| Crystal | Symmetry | Method | Energy separation to the next conduction band of the same spin [eV] |
|---|---|---|---|
| Zn₂Pu₃O₈ | #12 | ML-r2SCAN+U | 0.08 |
| BaNaGdSb₂O₁₀ | #5 | ML-r2SCAN | 0.36 |
| CrN₆H₁₈Br₇ | #12 | ML-r2SCAN+U+rVV10 | 0.07 |
| Mn₃Ru₅O₄F₁₅ | #38 | ML-r2SCAN+U | 0.02 |
| GaAlCrF₆ | #5 | ML-r2SCAN+U | 1.08 |
| Ca₃NiTiO₆ | #88 | ML-r2SCAN+U | 0.01 |
| Ba₃Ca₃CoCuCl₁₂F₄ | #1 | ML-r2SCAN+U+rVV10 | 1.57 |
| Ni3TiSb2(PO4)6 | R3 | ML-r2SCAN+U | 0.29 |
| YFe₂CuB₂O₇ | #5 | ML-r2SCAN+U | 0.30 |
| Li₄Pu₃Ti₂Cu₅S₁₄ | #127 | ML-r2SCAN | 0.00 |
| Rb₆Y₅Np₃TeS₂O₁₂ | #10 | ML-r2SCAN+rVV10 | 0.10 |
| RbLiPuO₃ | #11 | ML-r2SCAN | 0.02 |
| Ca₄Mn₂Ga₂O₁₁ | #69 | ML-r2SCAN+U | 0.15 |
| Rb₂Pa₂Mn₃Cu₆S₁₄ | #5 | ML-r2SCAN | 0.02 |
| SrFe(CO3)2 | Cmme | ML-r2SCAN+U | 0.04 |
| Rb₄NpSe₄ | #12 | ML-r2SCAN+rVV10 | 0.03 |
| KGd(SeO4)2 | P-3m1 | ML-r2SCAN | 0.53 |
| CuZnAlF₆ | #163 | ML-r2SCAN+U | 1.06 |
| Al₆IrO₁₂ | #148 | ML-r2SCAN | 0.02 |
| Ru₂BiS₃(PS₄) | #8 | ML-r2SCAN+U | 0.12 |
| CuCoGaO₄ | #74 | ML-r2SCAN+U | 0.02 |
| CsNiCrF6 | Imma | ML-r2SCAN+U | 0.19 |
| Nb2CrNiMo2O12 | P-1 | ML-r2SCAN+U | 0.07 |
| Tl₃CuBr₅ | #72 | ML-r2SCAN+rVV10 | 0.49 |